Estimated by a model fitted to DFT

estimated HSE06 gives a Sc atom occupying an In site beside a N atom occupying an O site in bixbyite In2O3 a binding energy of the neutral pair of -0.06 eV.

estimated HSE06 gives a nearest-neighbor pair of a Mo_Al substitution and F at an O site in alpha-Al2O3 (R-3c) a complex binding energy, F_O(-1) + Mo_Al(-2) → F_O–Mo_Al(-3) of 2.18 eV.

ML-predicted HSE06 predicts that a nearest-neighbor pair of Pt at a Si site and Cl in place of one Si atom in 4H-SiC has a binding energy of the complex formed via Cl_Si(+1) + Pt_Si(-1) → Cl_Si–Pt_Si(0) of 1.38 eV.

surrogate HSE06 gives a single Fe interstitial next to Sn at a site normally held by Si in α-quartz SiO2 a fixed-charge binding energy for Sn_Si(-1) + Fe_i(-1) → Sn_Si–Fe_i(-2) of 0.97 eV.